ML estimates for real and hypothetical materials:

We ran ML-r2SCAN meta-GGA on a (111)-oriented surface of V₄GaB (P4/mcc, No. 124) and found that its E_vac − E_F is 4.0 eV.

We ran ML-r2SCAN meta-GGA on a (101)-oriented surface of CsPd₂P₄ (I4/mmm, No. 139) and found that its E_vac − E_F is 2.8 eV.

When the (101) surface of Sr2V2In2N (I41/amd) is calculated with ML-r2SCAN meta-GGA, the E_vac − E_F is 2.8 eV.

We ran ML-r2SCAN meta-GGA on a (110)-oriented surface of FeNi₂Ir (P4/mmm, No. 123) and found that its E_vac − E_F is 4.6 eV.